ML-r²SCAN predicts that Ti₃Te₂ in P2₁/m has an abs. cross section per particle volume (small sphere in water, 400–700 nm) of 14.4 μm²/μm³.
ML-r²SCAN gives LaRhCuAs₂ in I4̄m2 an abs. cross section per particle volume (small sphere in water, 400–700 nm) of 18.4 μm²/μm³.